Machine-learning estimates, not calculations

Compound  Symmetry  Case  Functional  Remark  Result
monoclinic ZrO2  -  Ga_Zr-N_i pair  ML-HSE06  -  defect-pair binding energy for Ga_Zr(-1) + N_i(+3) → Ga_Zr–N_i(+2) 2.1 eV
Si3N4  -  C in interstitial configuration with charge +2, β-phase  ML-r2SCAN  -  diffusion barrier 1.01 eV
rutile (TiO2)  -  complex of a Re_Ti substitution and a C interstitial  ML-estimated HSE06  -  fixed-charge binding energy (q = -1) 0.91 eV
silicon  -  Ag on the Si sublattice paired with one Cl atom in place of a host Si atom at nearest-neighbour distance  surrogate HSE06  shallow levels aren't counted  transition level below conduction band (+2/+1) 1 eV
monoclinic HfO2  P21/c  nearest-neighbor pair of a Be atom at an interstitial site and S in place of one O atom  estimated HSE06  -  defect-pair binding energy for S_O(+4) + Be_i(+2) → S_O–Be_i(+6) -1.35 eV
rutile GeO2  P42/mnm  nearest-neighbor pair of Sc substituting for Ge and S replacing an O atom  ML-HSE06  -  complex binding energy for total charge -1 -0.04 eV
α-quartz SiO2  -  interstitial F atom in the +1 charge state  estimated r2SCAN  -  migration barrier 1.09 eV
4H-SiC  -  substitutional Ge on the Si site in the first coordination shell of substitutional Au on the C site  estimated HSE06  -  binding energy (positive if they attract) (Au_C(-3) + Ge_Si(0) → Au_C–Ge_Si(-3)) -0.02 eV